Machine-learning estimates for real and hypothetical materials

ML-r2SCAN meta-GGA predicts that Cr2GeO4 (I41/amd) (remark: without LO-TO splitting) has a top zone-centre optical mode of 761 cm^-1.

ML-r²SCANh predicts that lutetium lithium telluride (LuLiTe2) (P3m1) (remark: without LO-TO splitting) has a top zone-centre optical mode of 292 cm^-1.

ML-r2SCAN meta-GGA predicts that Fe3In6PO17 (R-3) (remark: without LO-TO splitting) has a top zone-centre optical mode of 797 cm^-1.

ML-r2SCAN meta-GGA predicts that Cs2H2Te (C2/c) (remark: without LO-TO splitting) has a top zone-centre optical mode of 2054 cm^-1.